A fitted model's guesses (not simulated directly).

We ran ML-r²SCAN+rVV10 with HSE06 band edges on Fd-3m TiW(110) [bcc (110)] on C2/m Tl2Sn2O7(110) (remark: this method failed a lab check) and found that its φ$_{Bn}$ is -0.81 eV.
When Fd-3m LaPt2(100) on P63/mmc WS2(0001) is calculated with ML-r²SCAN+rVV10 with HSE06 band edges (remark: this method failed a lab check), the φ$_{Bn}$ is 0.52 eV.
When a TiAl(110)/Bi$_{2}$SiO$_{5}$(110) Schottky contact is calculated with ML-r²SCAN+rVV10 with HSE06 band edges (remark: this method failed a lab check), the φ$_{Bn}$ is 0.73 eV.
We ran ML-r²SCAN+rVV10 with HSE06 band edges on Pm-3m LaSn3(100) on Pnnm PtO2(100) (remark: this method failed a lab check) and found that its φ$_{Bn}$ is 0.95 eV.
We ran ML-r²SCAN+rVV10 with HSE06 band edges on an Al(111)/NaCl(100) Schottky contact, fit 3 (remark: this method failed a lab check) and found that its φ$_{Bn}$ is 2.77 eV.
When a Bi(0001)/BAs(110) Schottky contact is calculated with ML-r²SCAN+rVV10 with HSE06 band edges (remark: this method failed a lab check), the φ$_{Bn}$ is 1.30 eV.
When P63/mmc La(0001) on Pnma Ca2Si(100) is calculated with ML-r²SCAN+rVV10 with HSE06 band edges (remark: this method failed a lab check), the φ$_{Bn}$ is 0.14 eV.
When a MnPd(001)/ZnSe$_{2}$(100) Schottky contact is calculated with ML-r²SCAN+rVV10 with HSE06 band edges (remark: this method failed a lab check), the φ$_{Bn}$ is 1.37 eV.
We ran ML-r²SCAN+rVV10 with HSE06 band edges on Fm-3m TiN(100) on I-43d Bi4Si3O12(110) (remark: this method failed a lab check) and found that its φ$_{Bn}$ is 1.81 eV.
When Fm-3m ScS(100) on P2/c YTaO4(001) is calculated with ML-r²SCAN+rVV10 with HSE06 band edges (remark: this method failed a lab check), the φ$_{Bn}$ is 0.57 eV.
When a MoP(0001)/Si(100) Schottky contact is calculated with ML-r²SCAN+rVV10 with HSE06 band edges (remark: this method failed a lab check), the φ$_{Bn}$ is 0.54 eV.
We ran ML-r²SCAN+rVV10 with HSE06 band edges on a WSi$_{2}$(001)/4H SiC(11$\bar{2}$0) Schottky contact (remark: this method failed a lab check) and found that its φ$_{Bn}$ is 1.52 eV.